{"formula": "GaP1−xSbx (x = 0.6875)/Al0.25Ga0.75As0.25P0.75 (substrate: InP(001))", "xc": "ML-HSE06 + spin-orbit coupling", "remark": "this method failed a lab check", "hole barrier from the first layer into the second [eV]": 0.58}
{"formula": "Cu(111) on Ti2N(110) (anti-rutile structure)", "xc": "ML-r2SCAN+rVV10", "remark": "this method failed a lab check", "work of separation [J/m²]": 3.03}
{"formula": "ErAu2Sn2", "sg": "I4/mmm, #139", "xc": "ML-DFT-r2SCAN", "energy of formation [eV/atom]": -0.39}
{"formula": "Mo3SBrF23", "sg": "I4mm, #107", "xc": "ML-optB86b-vdW", "estimated band gap [eV]": 2.50}
{"formula": "K2As2P", "sg": "Fmmm", "xc": "ML-r2SCAN+rVV10", "remark": "without LO-TO splitting", "top optical phonon [cm-1]": 425}
{"formula": "Rb2CaMg3In2S8", "sg": "P1", "case": "(1-10) surface", "xc": "ML-DFT-r2SCAN", "surface energy [J/m2]": 0.45}
{"formula": "Li3AgO3", "sg": "Pnnm, #58", "xc": "ML-r2SCAN+U", "bulk modulus [GPa]": 71}
{"formula": "Mg9Mn6Ga2N14", "sg": "C2/c, #15", "xc": "ML-DFT-r2SCAN", "mean lattice thermal conductivity with one isotope of each element at 300 K by the Boltzmann equation in r2SCAN [W/(m K)]": 9.4}